Estimates, from a fitted model

For each compound: ML-estimated modulus of compression [gigapascals]; ML-estimated linear thermal expansion coefficient [10⁻⁶/K]; ML-estimated volume per atom [Å³]; ML-estimated melting point [K]
hexagonal germanium monoxide (P6₃/mmc, hexagonal), 32.9 15.8 15.36 990
NiRuB, 267 9.3 9.92 1600
Be₄Cr, 133 9.6 8.63 1800
WS₀.₈₁Se₁.₁₉, 54 7.8 19.23 1600
YbSiPt₃, 173 10.2 16.54 1800
KVS3, 18.6 28.1 24.1 910
GdCI, 36.7 17.2 24.9 1500
Ti3Si0.4Ge0.6C2, 174 9.2 12.15 2500
NdGe₃Si₃Ir₇, 219 8.5 15.34 1900
LaAu₄Ge₁₂, 96 13.5 19.92 940
Dy2Bi2SiO8, 112 7.7 13.82 1600
Ce₃TmMgSi₃, 63 12.1 24.7 1700
Pnma LiErGeO4, 109 8.5 12.34 1800
monoclinic Lu₂CuGa₈O₁₆ (P2₁/c, monoclinic), 170 6.8 11.14 1900
cubic La₂Si₃Zn₃O₁₂ (Ia3̄d, cubic), 113 7.2 12.67 1700
Li₂As, 37.3 27.5 16.10 1200
Co2GeS4, 79 12.8 16.78 1300
RuCoS3, 117 11.2 14.93 1300
AlBe₂AgTe₄, 53 8.1 25.6 1300
TiGaSi, 115 11.7 15.19 1600
Al₂SiMo₅, 223 8.0 14.70 2200
Mg₂FeOsO₆, 169 8.2 10.36 1700
Cs₄Ti₂SbO₄F₉, 25.8 22.6 18.55 900
VCrB, 247 7.5 10.00 2300